# Approximate values from a learned model for possibly hypothetical materials (not calculations)

With ML-r2SCAN with HSE06 band edges, we obtain for an O_N center in tetragonal Sr2CaBN3 (P4/mmm) (remark: further charges may be stable) a trap level E_t − E_v (+/0) of 1.66 eV.